Sn0.5Lu0.45Nb0.05O1.8 glass by ML-r2SCAN+rVV10 (remark: a learned potential made the glass) => modulus of elasticity 121 GPa
Ca2YMn3O9 [P2/m] by ML-r2SCAN+U => predicted energy band gap 0.00 eV